* tetragonal LaSr$_2$Si$_4$ (space group I422): ML-r²SCAN light transmittance τ$_v$ of a 10 nm layer 37.3 %
* rhombohedral Ba$_8$Y$_8$Ta$_3$P$_2$S$_3$ (space group R3): ML-r²SCAN+rVV10 stiffness matrix element C$_{13}$ 20 GPa
* orthorhombic Li$_2$Ni$_5$Si (space group Pbam): ML-r²SCAN stiffness matrix element C$_{33}$ 222 GPa
* orthorhombic InTi$_2$Te$_4$ (space group Imm2): ML-r²SCAN+rVV10 imaginary part of the dielectric function at 633 nm 10.5
* monoclinic Sr$_2$CoMnSi$_2$O$_{10}$ (space group P2$_1$/c): ML-HSE below-bandgap Fresnel reflectance 0.112
* orthorhombic NaKCdTe$_2$ (space group Imm2): ML-r²SCAN+rVV10 energy spacing of the two uppermost valence bands 0.038 eV
* Y2HfO5 (space group Cmcm), at 300 K: ML-r²SCAN frequency at 90% cumulative lattice thermal conductivity 193 cm⁻¹
* monoclinic Mg$_3$Nb$_2$In$_{12}$Se$_3$S$_{21}$ (space group P2/c): ML-r²SCAN averaged LO-phonon energy E$_{LO}$ 30.7 meV
* tetragonal SrHg$_2$Cd$_2$Te$_5$ (space group I$\bar{4}$m2), (1110) surface: ML-r²SCAN+rVV10 estimated E$_g$(surface) 0.58 eV
* trigonal K$_2$Si$_2$Ge$_2$O$_7$ (space group P$\bar{3}$1m): ML-r²SCAN shifted to the HSE06 gap refractive index at 589 nm (E ⊥ c) 1.83
* trigonal BaMg$_5$Sb$_4$ (space group P$\bar{3}$m1): ML-r²SCAN+rVV10 and r²SCAN polaron-renormalized electron effective mass 0.42 m_e
* trigonal ZrTiS$_2$O$_{10}$ (space group P3): ML-r²SCAN+SOC α (VB spin splitting) 0.0547 eV Å